Within ML-r2SCAN+rVV10, Ag3 O8 Pd3 Y1 [R-3m] is found to have an enthalpy of formation of -0.92 eV per atom. Ca2CrSeO8 [Pmn21] was studied in ML-r²SCAN, where its enthalpy of formation equals -2.09 eV per atom. Rh1 Se2 [Fd-3m] was studied in ML-r²SCAN, where its enthalpy of formation equals -0.36 eV per atom. Rb2 Sc1 Te4 Y1 [P2/m] was studied in ML-r2SCAN+rVV10, where its enthalpy of formation equals -1.56 eV per atom. Within ML-r²SCAN, Gd3Hg5 [Cmcm] is found to have an enthalpy of formation of -0.52 eV per atom. Within ML-r²SCAN, Ba1 Se5 Sr1 Y2 [P1] is found to have an enthalpy of formation of -2.29 eV per atom. C9Cu4N3OSTl [P21/c] was studied in ML-r2SCAN+rVV10, where its enthalpy of formation equals 0.07 eV per atom. Within ML-r2SCAN+rVV10, Bi2 Ca1 O6 Pd1 [R3] is found to have an enthalpy of formation of -1.50 eV per atom.